Values estimated by a neural network.

TiBF6 in P21/c was studied in ML-r²SCAN+U+rVV10, where its hydrostatic pressure coefficient of the energy gap equals -2 meV/GPa.
CaFeTeN6 in P312 was studied in ML-r²SCAN+U, where its hydrostatic pressure coefficient of the energy gap equals 5 meV/GPa.
Within ML-r2SCAN, RaSrPa2O7 in P-1 is found to have a hydrostatic pressure coefficient of the energy gap of 6 meV/GPa.
Within ML-r²SCAN+rVV10, Y16H20Cu2CdN2O22 in P-1 is found to have a hydrostatic pressure coefficient of the energy gap of -5 meV/GPa.
InK2P2S7 in C2/m was studied in ML-r²SCAN+rVV10, where its hydrostatic pressure coefficient of the energy gap equals -10 meV/GPa.
MoIn2Sr3O9 in P2 was studied in ML-r2SCAN, where its hydrostatic pressure coefficient of the energy gap equals -7 meV/GPa.
Within ML-r²SCAN+U, Co2Mg11O13 in Immm is found to have a hydrostatic pressure coefficient of the energy gap of -8 meV/GPa.
NbTa2LuYb2O9 in Pnma was studied in ML-r²SCAN+U, where its hydrostatic pressure coefficient of the energy gap equals -2 meV/GPa.
Within ML-r2SCAN, Mg4SiGe in P4/mmm is found to have a hydrostatic pressure coefficient of the energy gap of -16 meV/GPa.
C22H16Sr2O2 in P-1 was studied in ML-r²SCAN+rVV10, where its hydrostatic pressure coefficient of the energy gap equals -104 meV/GPa.
Within ML-r2SCAN, CaLuCuSe3 in Cmcm is found to have a hydrostatic pressure coefficient of the energy gap of -17 meV/GPa.
Within ML-r²SCAN+rVV10, Ca3Co2O6 in Immm is found to have a hydrostatic pressure coefficient of the energy gap of -5 meV/GPa.
Within ML-r²SCAN+rVV10, Ag4TaPrK4Te4 in P21/c (remark: 4f levels left out) is found to have a hydrostatic pressure coefficient of the energy gap of -27 meV/GPa.
K(C4H4N2)(NO2) in C2/c was studied in ML-r²SCAN+rVV10, where its hydrostatic pressure coefficient of the energy gap equals -88 meV/GPa.
Co4In9V3O27 in Cc was studied in ML-r2SCAN, where its hydrostatic pressure coefficient of the energy gap equals -4 meV/GPa.
Ca3Hf2ZrO9 in P-3m1 was studied in ML-r2SCAN, where its hydrostatic pressure coefficient of the energy gap equals 5 meV/GPa.